Compound  Space group  Method  Result
Sr4Ta2Te9  P-3c1  ML-r2SCANh  electronic permittivity 8
Cd3Ta2O8  Cmce  ML-DFT-HSE06  electronic permittivity 3.5
Na2Zn3F8  P21/c  ML-DFT-r2SCAN  electronic permittivity 2.1
orthorhombic Ba9Zn6NiGeO17  P212121  ML-r2SCAN and HSE06  electronic permittivity 3.8
Li2PoBr6  P-31m  ML-DFT-HSE06  electronic permittivity 4.4
MgBi2O6  Pmn21  ML-r2SCAN+U and HSE06  electronic permittivity 5.4
RaCuP2O7  P-1  ML-r2SCAN and HSE06  electronic permittivity 2.8
orthorhombic CaNdGaO4  Pnma  ML-DFT-r2SCAN  electronic permittivity 3.5
Na2LiAgSe2  Pnma  ML-DFT-r2SCAN  electronic permittivity by r2SCAN 5.2
orthorhombic SrNd2Zn4Pb2O12  Cmcm  ML-DFT-HSE06  electronic permittivity 4.5
triclinic Ba3Ge4TeO11  P1  ML-HSE06, on the structure from r2SCAN  electronic permittivity in HSE06 3.2
triclinic Cs2KBa2W2O8(AsO4)  P-1  ML-r2SCAN0  electronic permittivity 2.5
cubic PbErF7  Pa-3  ML-DFT-r2SCAN  electronic permittivity 2.6
trigonal Cs2PuCl6 (dicesium plutonium hexachloride)  P-3m1  ML-r2SCAN+rVV10 and HSE06  electronic permittivity 3.0
monoclinic CaMgSi2O6 (calcium magnesium disilicate)  C2/m  ML-DFT-r2SCAN  electronic permittivity 2.8
orthorhombic NbO(AsO4)  P212121  ML-DFT-r2SCAN  electronic permittivity by r2SCAN 3.8